Estimates, from a fitted model

The ML-estimated mean atomic volume shown by NpAsS4 is 24 Å³.